Rough figures, taken from calculations and perturbed at random

[approximate HSE06] β-Si3N4, Ge atom occupying a Si site next to Si substituting for N (remark: some electrons of Ge_Si–Si_N(-3) may be the host's own; Ge_Si–Si_N can rearrange into a lower defect): -1/-3 level, VBM-referenced = 5.54 eV
[approximate HSE06] HfO2 in Pca21, nearest-neighbour configuration of the H_i defect and Al occupying one Hf site: complex binding energy, Al_Hf(-1) + H_i(-1) → Al_Hf–H_i(-2) = -0.22 eV
[approximate HSE06] Hf0.5Zr0.5O2 in hafnia's polar orthorhombic form, with Hf and Zr in alternate (001) planes, Hf vacancy (remark: v_Hf(0) can rearrange into a lower defect; the host may rearrange around v_Hf(0); the host may rearrange around v_Hf(-1); v_Hf can rearrange into a lower defect): energy of the 0/-1 transition below the conduction band bottom = 3.89 eV
[approximate HSE06] zinc-blende GaSb, vacancy left by a missing Sb atom next to one Ga atom in place of a host Sb atom (remark: Ga_Sb–v_Sb can rearrange into a lower defect; v_Sb can rearrange into a lower defect): complex binding energy for total charge -1 = 0.59 eV
[approximate HSE06] rhombohedral perovskite LaAlO3, F on O's site next to Si on Al's site (remark: at or just beyond a band edge in HSE06): E_C − ε(+2/0) = -0.56 eV
[approximate HSE06] 4H-SiC, B_Si-Mg_Si complex (remark: B_Si–Mg_Si can rearrange into a lower defect): location of ε(+1/0) above the valence band edge = 0.12 eV
[approximate r2SCAN] BAs in F-43m, mobile interstitial Sn with charge 0, zinc-blende: migration barrier (in all three dimensions) = 2.68 eV
[approximate HSE06] diamond, B in place of one C atom paired with a vacant C site (remark: B_C–v_C(-3) may not be converged): binding energy (positive if they attract) (Fermi level at the conduction band's bottom) = -1.13 eV
[approximate HSE06] TiO2 in I41/amd, interstitially diffusing Ge [+4], anatase: activation energy for migration (in all three dimensions) = 0.96 eV
[approximate HSE06] orthorhombic Si2N2O, F occupying one O site immediately neighbouring F substituting for O: reaction energy gain for F_O(-1) + F_O(+1) → F_O–F_O(0) = 0.54 eV
[approximate HSE06] cubic Sc2O3, one Mg atom in place of a host Sc atom next to H at an interstitial site: binding energy (attraction positive) for Mg_Sc(-1) + H_i(-1) → Mg_Sc–H_i(-2) = -0.28 eV
[approximate HSE06] θ-Al2O3, Mg on Al's site: (0/-1) level measured from the valence band maximum = 0.91 eV
[approximate HSE06] zircon, ZrSiO4, single P atom replacing Si next to substitutional N on the O site: fixed-charge binding energy for N_O(-1) + P_Si(-1) → N_O–P_Si(-2) = 0.23 eV
[approximate HSE06] 2H-WSe2, Mo_W-H_i pair: energy gain upon Mo_W(0) + H_i(+1) → Mo_W–H_i(+1) = 0.01 eV
[approximate r2SCAN] SnO in P4/nmm, migration of interstitial F, tetragonal, charge -1: migration energy (within the (0 0 1) plane) = 0.56 eV
[approximate HSE06] wurtzite GaN in P63mc, 1NN complex of one Si atom in place of a host Ga atom with Li at a site normally held by Ga: reaction energy gain for Li_Ga(-1) + Si_Ga(+1) → Li_Ga–Si_Ga(0) = 1.1 eV
[approximate HSE06] ZnS, interstitially diffusing H, q = +1, zinc-blende: activation energy for migration (in all three dimensions) = 0.5 eV
[approximate HSE06] zinc-blende GaAs, As on Ga's site next to Te on As's site (remark: at or just beyond a band edge in HSE06): energy of the +2/+1 transition above the valence band top = 0.45 eV
[approximate HSE06] SiO2 in P3221, migration of interstitial potassium, α-quartz, charge +1: hopping barrier for long-range diffusion (along [0 0 1]) = 0.25 eV
[approximate HSE06] diamond cubic Si in Fd-3m, S on Si's site next to S on Si's site: charge-conserving binding energy for S_Si(0) + S_Si(+1) → S_Si–S_Si(+1) = 2.86 eV
[approximate HSE06] zinc-blende CdTe, Cl substituting for Te paired with the V_Te defect at nearest-neighbour distance: binding energy for Cl_Te(+1) + v_Te(+2) → Cl_Te–v_Te(+3) = -0.27 eV
[approximate r2SCAN] BN in P63/mmc, interstitial He diffusion, hexagonal, charge 0: migration barrier (within the (0 0 1) plane) = 0.33 eV
[approximate HSE06] crystalline InGaZnO4, with Ga and Zn ordered in rows, Al_Ga-N_O complex (remark: Al_Ga–N_O(+5) may not be converged; N_O(+5) may not be converged): binding energy at E_F = the valence band's top = -0.52 eV
[approximate HSE06] tetragonal rutile SnO2, complex of a gallium atom occupying a tin site and a vacant oxygen site: binding energy of the pair in charge state +2 = 1.19 eV
[approximate r2SCAN] cuprite Cu2O, Be in interstitial configuration [+2] (remark: In r2SCAN a form with the displaced host atom further from the guest, or the host further rearranged, lies up to 0.1 eV below the lowest compact form; The lowest form's or the saddle's largest moves, in the smaller cell and then in HSE06, add up to over 0.8 Å, so HSE06's value is less sure): migration barrier (in all three dimensions) = 0.01 eV
[approximate HSE06] HfSiO4 in I41/amd, Si substituting for Hf paired with a H_i interstitial (remark: some electrons of Si_Hf–H_i(-3) may be the host's own): binding energy (positive if they attract) (Si_Hf(-2) + H_i(-1) → Si_Hf–H_i(-3)) = -0.32 eV
[approximate r2SCAN] CoSi2, Ta_Co with a neighbouring V_Co, fluorite-type: diffusion barrier (in all three dimensions) = 2.56 eV
[approximate HSE06] zinc-blende InP, Cd_In substitutional defect next to Cd occupying one In site (remark: the host may rearrange around Cd_In–Cd_In(+1)): charge-conserving binding energy for Cd_In(-1) + Cd_In(-1) + 3 h⁺ → Cd_In–Cd_In(+1) = 0.3 eV
[approximate HSE06] Y3Al5O12 in Ia-3d, O-site S with an adjacent O vacancy carrying total charge 0, garnet (remark: At the highest saddle the closed shell isn't the lowest electronic state): energy barrier for diffusion (excluding formation) (along [1 -1 -1]) = 4.31 eV
[approximate HSE06] hexagonal GeO2, substitutional Y on the Ge site and one Y atom in place of a host Ge atom on neighbouring sites (remark: Y_Ge can rearrange into a lower defect): binding energy, neutral complex from neutral partners = 2.57 eV
[approximate HSE06] β-Ga2O3, Li on Ga's site: energy of the +1/0 transition above the valence band top = 0.27 eV
[approximate r2SCAN] MoS2 in P63/mmc, interstitial Fe diffusion, bulk 2H, charge +1, unpaired electrons: 3: kinetic barrier to long-range diffusion (within the (0 0 1) plane) = 0.82 eV